Estimates from a network trained on simulations for materials that may not exist

HgMnF6 [R-3] by ML-r2SCAN+U and HSE06 → static dielectric constant κ 7.0
KAc3GeTe3 [R3m] by ML-r2SCAN and r2SCAN+rVV10 → static dielectric constant κ 18.9
scheelite-type SrZnF4 by ML-r2SCAN → static dielectric constant κ 11.1
Sr5Te11As8 [I4/m] by ML-r2SCAN → static dielectric constant κ 35.8
GeO2N [Pm] by ML-r2SCAN and r2SCAN+rVV10 → static dielectric constant κ 4.55
SrAl2ThO6 [Cmcm] by ML-r2SCANh → static dielectric constant κ 24.0
NaUVO6 [P21/c] by ML-r2SCAN → static dielectric constant κ 9.8
Ba2ZnSe3 [Pnma] by ML-r2SCAN and r2SCAN+rVV10 → static dielectric constant κ 12.3